About these data: all values are estimated by a machine-learned model of the named method and are neither calculated nor measured. Some random noise has been added.

The binding energy (positive if they attract) (between neutral defects) obtained with ML-predicted HSE for Al replacing Si adjacent to an interstitial Zr atom (Al_Si–Zrᵢ) in 3C-silicon carbide (F-43m) is 4.03 eV.
If you need the energy of segregation (dopant at the optimal interface site minus dopant in the semiconductor) for the vanadium interstitial at an interface site in the CaAl2/silicon(001) stack (remark: an idealized interface), ML-predicted r²SCAN gives -0.5 eV.
The value we adopt for the ML-predicted r²SCAN segregation energy (best interface site versus semiconductor bulk, negative values favour pile-up) of Sn on the Si sublattice where Ti2Pd meets SiGe(001) (remark: an idealized interface) is -0.2 eV.
In the case of Sb on Ge's site next to interstitial Al in zinc-blende SiGe (F-43m, an ordered alloy), the binding energy E_b (positive = bound) for neutral defects from ML-predicted HSE is about 0.2 eV.
With exchange and correlation described by ML-predicted r²SCAN, the interfacial dopant segregation energy for the B_i defect at the Hf5Si3/SiGe(110) interface (remark: an idealized interface) is -3.71 eV.
In ML-predicted HSE, the trapping energy (energy released when the neutral cluster binds one more neutral interstitial) associated with a single Ti interstitial trapped by the N3V cluster in α-germanium is 4.0 eV.
[ML-predicted HSE] The association energy for neutral pair from neutral constituents (positive means attraction) for an interstitial Ta atom paired with an interstitial O atom in zinc-blende SiGe (ordered alloy phase) is 0.2 eV.
